Estimated by a model fitted to DFT

{"compound": "α-Al2O3", "system": "Si-on-O substitution next to the Ge-on-Al substitution", "method": "surrogate HSE06", "binding energy (positive if they attract) (Ge_Al(+1) + Si_O(-1) → Ge_Al–Si_O(0)) [eV]": 2.08}
{"compound": "4H-SiC", "system": "first-neighbour pair formed by the H_i defect and Cr at a site normally held by C", "method": "ML-estimated HSE06", "binding energy (positive if they attract) (Cr_C(0) + H_i(+1) → Cr_C–H_i(+1)) [eV]": 1.39}